Every entry in this file is a machine-learned estimate of what the listed functional would return, not a calculated or measured result. Some random noise has been added.

ML-HSE06 predicts the neutral binding energy (referenced to the two isolated neutral defects, positive if pairing is favoured) for As on the Si sublattice adjacent to a single Na atom replacing Si in silicon to be 2.1 eV.
ML-HSE06 predicts the binding energy (cost of moving the two defects far apart, all species neutral) for an interstitial Nb atom with Ni on the Ge sublattice as its nearest neighbour in SiGe to be 2.1 eV.
For the minimum segregation energy (interface minus semiconductor interior, at the most favourable site) of a single Au interstitial sitting between the PdSn3 film and the Si(001) surface (remark: an idealized interface), ML-r2SCAN yields about -2.96 eV.
ML-r2SCAN | substitutional As sitting between the MgPd film and the Si(111) surface (remark: an idealized interface) | interface segregation energy | -1.0 eV
For the NiSi2/Ge(110) interface with the C_Ge substitutional defect (remark: an idealized interface), we find the ML-r2SCAN segregation energy (energy change on moving the dopant from inside the semiconductor to its most stable interface site) to be 0.0 eV.
We consider a single O interstitial paired with one Au atom in an interstitial position at nearest-neighbour distance in silicon, for which the ML-HSE06 complex binding energy (sum of the two neutral formation energies minus that of the neutral pair) is about 0.5 eV.
Q: What is the ML-r2SCAN segregation energy per dopant atom for Bi on the Si sublattice at the boundary between SiGe(001) and a film of Sr5Si3 (relaxed from COD 8101453) (remark: an idealized interface)? A: -2.22 eV.
According to ML-r2SCAN, the segregation energy (minimum dopant energy over interface sites minus its energy within the semiconductor) for a single N atom replacing Si at the Si(001) face beneath a layer of amorphous ErLaO3 (remark: an idealized interface; a learned potential made the glass) equals about -1.6 eV.
What does ML-r2SCAN give for the work of separation of In(101) on TaN-ended Ta2N(11-21) (ε-Fe2N structure) with 9.8 atoms/nm² of O where the two meet (remark: not checked against measurements)? about 0.5 J/m².
